Task: estimate the ML-DFT (r2SCAN) result for Lu3Pt on amorphous HfO2 (remark: a learned potential made the glass; this method failed a lab check).
Answer: effective work function (EWF) 3.28 eV

Task: estimate the ML model of the study of a defect (r²SCAN, against HSE06's band edges) result for a H interstitial defect in YSc3O6 (space group P21/m, No. 11) (remark: further charges may be stable).
Answer: mid-gap defect formation energy in the most favourable chemical-potential limit 0.54 eV

Task: estimate the ML-DFT (r2SCAN) result for Sr5La6Ta6PN21 (space group Cm, No. 8).
Answer: electron band mass 0.88 m0

Q: What does ML-r²SCAN+rVV10 give for melt-quenched amorphous YO0.6N0.6 (remark: a learned potential made the glass)?
A: The modulus of elasticity in tension is 102 GPa.

Task: estimate the ML-r²SCAN+rVV10 result for a neutral Al vacancy in Al4SnO4 (space group Pa-3) (Al-rich).
Answer: formation energy 6.11 eV

Task: estimate the ML-r²SCAN+U and HSE06 result for NiTi(TaO4)2 (space group R3).
Answer: static relative permittivity 33.6

Q: What does ML-r²SCAN+rVV10 with HSE06 band edges give for RbSmSe2 (10-14) (R-3m)/MnPS3 (001) (C2/m) (remark: 4f levels left out)?
A: The valence-band edge of RbSmSe2 above that of MnPS3 is 1.83 eV.

Task: estimate the ML-r²SCAN+U result for ZnMnSnO4 (space group Imma, No. 74).
Answer: hole effective mass 2.70 m0